Estimates for ideal, clean interfaces

surrogate r2SCAN+rVV10 gives I4/mmm Gd₂BiO₂(001) deposited on Fm3̄m Pb(100) a W_sep of 1.48 J/m2.
surrogate r2SCAN+rVV10 gives C2/m TaAs₂(201̄) deposited on P4₂/mnm RuIn₃(001) (remark: this method failed a lab check: work of separation) a W_sep of 1.47 J/m2.
surrogate r2SCAN+rVV10 predicts that P6₃/mmc Ho(0001) deposited on R3̄m Sr₂NBr(101̄4) (remark: this method failed a lab check: work of separation) has a W_sep of 1.2 J/m2.
surrogate r2SCAN+rVV10 predicts that Fm-3m TaN(100) on P63/mmc Os(0001) has a W_sep of 4.32 J/m2.
surrogate r2SCAN+rVV10 gives Pm3̄m HoMg(100) deposited on Im3̄m V(100) a W_sep of 2.79 J/m2.
surrogate r2SCAN+rVV10 gives P213 RhSi(100) on Fm-3m ScSb(100) a W_sep of 1.62 J/m2.
surrogate r2SCAN+rVV10 predicts that P6₃/mmc WS₂(0001) deposited on R3̄c Cr₂O₃(011̄2) has a W_sep of 0.43 J/m2.
surrogate r2SCAN+rVV10 gives Cmcm YGe(001) deposited on Fd3̄m HfMo₂(100) a W_sep of 3.16 J/m2.
surrogate r2SCAN+rVV10 predicts that P4/mmm NbIr(101) deposited on Pca2₁ CoAsS(010) (remark: this method failed a lab check: work of separation) has a W_sep of 2.5 J/m2.
surrogate r2SCAN+rVV10 predicts that Pnnm PtGe2(110) on Fd-3m LaMg2(100) has a W_sep of 2.84 J/m2.
surrogate r2SCAN+rVV10 predicts that P2/c ScNbO₄(110) deposited on Pbcn Rh₂O₃(001) has a W_sep of 1.4 J/m2.
surrogate r2SCAN+rVV10 gives P3̄m1 ThCu₂P₂(101̄1) deposited on P6₃mc MgTe(112̄0) a W_sep of 0.44 J/m2.
surrogate r2SCAN+rVV10 predicts that P6₃/mmc Mo₂GaC(101̄2) deposited on I4/mmm Ba₂SnO₄(001) (remark: this method failed a lab check: work of separation) has a W_sep of 1.17 J/m2.
surrogate r2SCAN+rVV10 predicts that Cmcm NiB(111) on P63/mmc Mo2GaC(0001) has a W_sep of 4.94 J/m2.
surrogate r2SCAN+rVV10 predicts that Pm3̄m FeRh(100) deposited on C2/m CoGe(110) has a W_sep of 4.43 J/m2.
surrogate r2SCAN+rVV10 predicts that I4/m Nb5Se4(110) on I4/mmm ZrH2(112) has a W_sep of 1.53 J/m2.
surrogate r2SCAN+rVV10 gives Ca(001) on LaOCl(001) (matlockite structure) (remark: this method failed a lab check: a work of adhesion's change between two substrates) a W_sep of 0.45 J/m2.
surrogate r2SCAN+rVV10 predicts that a Fe(110)/KBr(001) (rock salt structure) stack (remark: this method failed a lab check: a work of adhesion's change between two substrates) has a W_sep of 0.43 J/m2.
surrogate r2SCAN+rVV10 predicts that Pm3̄m TbMg(110) deposited on Cmc2₁ Si₂N₂O(110) (remark: this method failed a lab check: work of separation) has a W_sep of 2.62 J/m2.
surrogate r2SCAN+rVV10 gives a Sn(100)/LaAlO₃(101̄0) (rhombohedral perovskite structure) stack (remark: this method failed a lab check: a work of adhesion's change between two substrates) a W_sep of 0.69 J/m2.
surrogate r2SCAN+rVV10 gives Im-3m Ta(100) on P3221 SiO2(01-11) (remark: this method failed a lab check: work of separation) a W_sep of 2.77 J/m2.
surrogate r2SCAN+rVV10 gives I4/mcm Fe₂B(101) deposited on Pm3̄m TiRu(110) a W_sep of 4.57 J/m2.
surrogate r2SCAN+rVV10 predicts that P4₂/mnm CrO₂(101) deposited on P6₃/m PrBr₃(101̄0) (remark: this method failed a lab check: work of separation) has a W_sep of 0.64 J/m2.
surrogate r2SCAN+rVV10 predicts that Pm-3m TiTc(110) on P-4m2 CdZnTe2(100) [zincblende (110)] (remark: this method failed a lab check: work of separation) has a W_sep of 1.96 J/m2.
surrogate r2SCAN+rVV10 gives Pbcn W₂C(010) deposited on Cmc2₁ WP₂(010) a W_sep of 3.33 J/m2.
surrogate r2SCAN+rVV10 gives F4̄3m AlAs(110) deposited on P2₁3 OsSi(110) a W_sep of 2.01 J/m2.
surrogate r2SCAN+rVV10 predicts that Fm3̄m YB₁₂(110) deposited on P6/mmm TaB₂(101̄1) has a W_sep of 3.02 J/m2.
surrogate r2SCAN+rVV10 predicts that Pmmn CuTe(001) on I4/mcm Zr2Ni(110) has a W_sep of 2.14 J/m2.
surrogate r2SCAN+rVV10 predicts that a Mo(110)/AlN(101̄0) (wurtzite structure) stack (remark: this method failed its lab check) has a W_sep of 3.13 J/m2.
surrogate r2SCAN+rVV10 gives R-3m SmSI(0001) on Pnma GeSe(100) a W_sep of 0.22 J/m2.
surrogate r2SCAN+rVV10 gives P6/mmm MgB₂(101̄0) deposited on P4₂/nmc HfO₂(101) (remark: this method failed a lab check: work of separation) a W_sep of 2.43 J/m2.
surrogate r2SCAN+rVV10 predicts that P6₃/mmc Nb₂AlC(0001) deposited on Pnnm NiSb₂(010) has a W_sep of 2.99 J/m2.